Rough figures, taken from calculations and perturbed at random.

This section concerns WSeTe on WSe2, whose conduction band offset (WSeTe relative to WSe2) in approximate r2SCAN+rVV10 with HSE06 band edges is about 0.09 eV.
In the case of vacancy-assisted diffusion of substitutional N on Si sites in cubic elemental silicon (Si) (Fd-3m, No. 227, diamond-cubic, charge state -1, unpaired electrons: 2), the highest TS energy among impurity hops from approximate HSE is 2.89 eV.
Evaluating the valence band offset (MoTeSe relative to MoSeS) for a bilayer with molybdenum sulfide selenide on top of MoTeSe (remark: this method failed a lab check: barrier for holes) with approximate r2SCAN+rVV10 with HSE06 band edges gives about 0.7 eV.
For the Ga dopant occupying Si site 2 in plane 1 of an amorphous Co0.50Si0.50 contact to Si (3 Co and 4 Si nearest neighbors, sample 1), approximate HSE06 + SOC gives the dopant segregation energy referenced to the bulk as about -0.92 eV.
In the approximate r²SCAN description of vacancy-assisted diffusion of substitutional C on O sites in monoclinic gallium sesquioxide (Ga2O3) (C2/m, No. 12, β-phase, charge state 0), the highest TS energy among impurity hops is 2.22 eV.
Method: approximate HSE; property: segregation energy from bulk Ge; structure: antimony substituted for germanium or silicon at the interface of Ge grown on Si(111) (1.95 x 10^14 cm^-2); value: -0.27 eV.
With the approximate r²SCAN functional, the charge-state transition level (0/-) referenced to the VBM for O_C–v_C in 4H-carborundum (P63mc, No. 186) works out to 2.58 eV.
The value we adopt for the approximate HSE pair binding energy (positive means attraction) for neutral pair from neutral constituents of Hf on Al's site next to interstitial H in θ-Al2O3 (C2/m) is 3.8 eV.
Here the φBn for magnesium gallate (001) with a palladium(111) overlayer is given by approximate r2SCAN+rVV10 with HSE06 band edges as about 2.1 eV.
We report the approximate HSE06 + SOC conduction band offset (Si0.3125Ge0.6875 relative to Ge) for the germanium/SiGe (Ge content 68.75%) heterojunction on Ge(001) as about -0.3 eV.
If you need the ideal work of separation (W_sep) for the tetragonal barium orthoplumbate (110)/cubic cadmium telluride (110) interface, approximate r2SCAN+rVV10 gives about 0.46 J m⁻².
Using approximate HSE, we find that the migration barrier within the (0 0 1) plane for Be migration by the interstitial mechanism in YOF (R-3m, rhombohedral, charge +2) is about 0.53 eV.
We consider Be on C's site next to N on C's site in C (Fd-3m), for which the approximate HSE charge-state transition level (0/-) under the CBM is 3.3 eV.
The table lists the approximate HSE pair binding energy (positive means attraction) for neutral pair from neutral constituents for Sc_Si–v_C in 4H-carborundum as about 4.1 eV.
Checked the approximate r²SCAN single-vacancy formation energy for vacancy-assisted diffusion of substitutional Cr on Nb sites in cubic columbium (Nb) (Im-3m, No. 229, bcc) and got about 2.68 eV.
